Calculated results with some random noise added

We ran approximate HSE06 hybrid DFT on the S-vacancy pair (S_{P}–Vac_{P}) in zinc-blende InP (space group F-43m) (remark: the host may rearrange around S_P–v_P(0)) and found that its binding energy (positive if they attract) (S_P(+1) + v_P(-1) → S_P–v_P(0)) is 0.2 eV.

We ran approximate HSE06 hybrid DFT on Ba on Hf's site next to S on O's site in monoclinic HfO2 (space group P21/c) (remark: Ba_Hf–S_O(+4) may not be converged; the host may rearrange around Ba_Hf(+1); a lower state of Ba_Hf(+1) may be missing; S_O(+8) may not be converged) and found that its binding energy (positive if they attract) (Fermi level at the host's own trapped hole's level) is 1.05 eV.

When the Ge-H pair (Ge_{La}–H_{i}) in hexagonal La2O3 is calculated with approximate HSE06 hybrid DFT (remark: the host may rearrange around Ge_La–H_i(-2)), the binding energy (positive if they attract) (Ge_La(-1) + H_i(-1) → Ge_La–H_i(-2)) is 0.17 eV.

When the Si-Si pair (Si_{Al}–Si_{Al}) in corundum (Al2O3) is calculated with approximate HSE06 hybrid DFT, the binding energy (positive if they attract) (between neutral defects) is 1.75 eV.

When Zr on the Si site in beta-Si3N4 is calculated with approximate HSE06 hybrid DFT, the transition level above valence band (0/-1) is 4.75 eV.

We ran approximate r2SCAN meta-GGA on Ca hopping between interstitial positions in zinc-blende GaSb (q = +2) and found that its migration barrier (in all three dimensions) is 1.87 eV.

We ran approximate HSE06 hybrid DFT on the Al-vacancy pair (Al_{Zr}–Vac_{O}) in monoclinic ZrO2 (space group P2_1/c) and found that its binding energy (positive if they attract) (Al_Zr(-1) + v_O(0) → Al_Zr–v_O(-1)) is 0.04 eV.

When vacancy-mediated Mn diffusion on the Co sublattice in hcp Co is calculated with approximate r2SCAN meta-GGA, the migration barrier (in all three dimensions) is 0.66 eV.